ML-DFT (r2SCAN) gives Hf2Pt2InSb [I-42d] a B/G of 2.14.

ML-DFT (r2SCAN) predicts that Ta<sub>3</sub>GeC<sub>2</sub> [#194] has a B/G of 2.31.

ML-DFT (r2SCAN) predicts that LaPtV2Ni [Imm2] has a B/G of 2.76.

ML-DFT (r2SCAN) gives Sc<sub>4</sub>ZnSnC<sub>2</sub> [#187] a B/G of 1.67.

ML-DFT (r2SCAN) predicts that Na<sub>2</sub>PdH<sub>2</sub> [#139] has a B/G of 1.56.

ML-DFT (r2SCAN) gives Mg4MoPd3 [P4/mmm] a B/G of 2.44.

ML-DFT (r2SCAN) predicts that Hf<sub>2</sub>ZrZnSi<sub>3</sub>Br<sub>2</sub> [#59] has a B/G of 1.46.

ML-DFT (r2SCAN) predicts that Sc4TiPd5 [P4/mmm] has a B/G of 3.36.

ML-DFT (r2SCAN) gives Y<sub>3</sub>CoIn [#2] a B/G of 2.44.

ML-DFT (r2SCAN) gives Sc3Ir2Ag3 [P-62m] a B/G of 2.64.

ML-DFT (r2SCAN) gives LaPdZn<sub>2</sub>Cr [#44] a B/G of 3.60.

ML-DFT (r2SCAN) gives Na<sub>2</sub>Mo<sub>2</sub>O<sub>7</sub> (sodium dimolybdate) [#15] a B/G of 1.99.

ML-r2SCAN+rVV10 gives Sr(HTeO<sub>3</sub>)<sub>2</sub> [#2] a B/G of 1.83.

ML-DFT (r2SCAN) predicts that SmLaZr2P4 [P2/m] has a B/G of 1.60.

ML-DFT (r2SCAN) gives Ti<sub>8</sub>SnTe<sub>2</sub>S<sub>3</sub> [#12] a B/G of 1.81.

ML-DFT (r2SCAN) gives MgSc<sub>3</sub>B<sub>5</sub>O<sub>13</sub> [#148] a B/G of 1.96.

ML-DFT (r2SCAN) predicts that Nb<sub>4</sub>WAlC<sub>2</sub> [#187] has a B/G of 1.77.

ML-r2SCAN+rVV10 predicts that ordered Ba<sub>0.5</sub>Sr<sub>1.5</sub>Ge<sub>3</sub>SbAu<sub>4</sub> [#62] has a B/G of 2.87.

ML-r2SCAN+U predicts that Lu<sub>2</sub>Ti<sub>8</sub>GaCu<sub>3</sub>O<sub>16</sub> [#193] has a B/G of 2.62.

ML-DFT (r2SCAN) gives TiGa2Al8 [Immm] a B/G of 2.36.

ML-DFT (r2SCAN) gives MoRuB<sub>4</sub> [#51] a B/G of 1.36.

ML-DFT (r2SCAN) predicts that Y<sub>3</sub>MgZn<sub>8</sub> [#160] has a B/G of 1.97.

ML-DFT (r2SCAN) predicts that SmPd2Ga2 [P4/nmm] has a B/G of 5.74.

ML-DFT (r2SCAN) predicts that Gd<sub>2</sub>Cr<sub>3</sub>O<sub>12</sub> [#70] has a B/G of 2.54.